Machine-learning estimates for real and hypothetical materials (not first-principles results):

* Sc2Pd4InAs3 (P-4m2): ML-DFT (r2SCAN) elastic constant (C44) 26.4 GPa
* Zn6CoRh2 (P-3m1): ML-DFT (r2SCAN) states at Fermi level with spin-orbit coupling 0.383 per eV per atom
* Ir3Cu4 (R-3m): ML-DFT (r2SCAN) largest atomic moment 0.353 μB
* BeSeI (C2/m): ML-r2SCAN+rVV10 electron mass (along c) 0.92 m_e